Compound & Symmetry & Functional & Debye temperature [K] \\
\hline
Zr$_3$Ti$_2$Mn$_3$ & P6mm & ML-r2SCAN & 352 \\
Sr$_3$Mg$_2$Ti$_4$ & C2/m & ML-r2SCAN & 240 \\
Hf$_2$AlC & R$\bar{3}$m & ML-r2SCAN & 408 \\
Mn2Pd2PtCu2 & P-42m & ML-r2SCAN & 326 \\
Ta$_2$Co$_3$Zr$_2$ & R$\bar{3}$m & ML-r2SCAN & 336 \\
MgGa$_3$Co$_3$ & P6$_3$/mmc & ML-r2SCAN & 411 \\
Al$_2$Ni$_2$Se$_5$ & C2/m & ML-r²SCAN+rVV10 & 243 \\
DyBeC$_2$ & Amm2 & ML-r2SCAN & 568 \\
HfZn$_4$Pt$_5$ & Pm & ML-r2SCAN & 271 \\
ZrPtAl$_3$ & P2/m & ML-r2SCAN & 391 \\
CaRhGa$_5$ & P4/mmm & ML-r2SCAN & 345 \\
Rh$_2$O$_3$F$_3$ & R$\bar{3}$ & ML-r2SCAN & 440 \\
Ca$_{12}$GaAg$_6$ & P4/n & ML-r2SCAN & 199 \\
Sc$_4$OS$_3$ & I4/mmm & ML-r2SCAN & 549 \\
ordered SrHf$_{0.25}$Zr$_{0.75}$O$_3$ & P$\bar{1}$ & ML-r2SCAN & 543 \\
PdPt$_2$Au & P4/nmm & ML-r2SCAN & 213 \\
Zr$_3$Ag$_3$Mg$_8$ & Immm & ML-r2SCAN & 324 \\
YbPdCu$_4$ & F$\bar{4}$3m & ML-r2SCAN & 294 \\
Hf$_4$Mn$_3$Ni & Pmmm & ML-r2SCAN & 304 \\
Ca$_6$Ga$_2$CuSi$_{12}$P$_9$ & P6/mmm & ML-r2SCAN & 486 \\
Sc$_6$In$_5$Ni$_2$GeC$_3$ & P3m1 & ML-r2SCAN & 399 \\
Ba$_3$Co$_2$O$_8$ & R$\bar{3}$m & ML-r²SCAN+U & 336 \\
NiZnAs & Pnma & ML-r2SCAN & 316 \\
Sc3V4Si4 & I-43m & ML-r2SCAN & 505 \\
La$_6$GeAs$_2$S$_3$ & C2/m & ML-r²SCAN+rVV10 & 301 \\
YHfFe2Te2Rh5 & Cmmm & ML-r2SCAN & 275 \\
HfBaSb & P63mc & ML-r2SCAN & 193 \\
Pd$_2$Te & P6$_3$/m & ML-r²SCAN+rVV10 & 186 \\
TaTi4Rh & F-43m & ML-r2SCAN & 353 \\
BiAuF$_8$ & P2$_1$/m & ML-r²SCAN+rVV10 & 192 \\
BaRhSn$_2$ & Cmcm & ML-r2SCAN & 210 \\
Cs$_8$Fe$_3$RuPt$_{12}$ & P2$_1$/m & ML-r2SCAN & 135 \\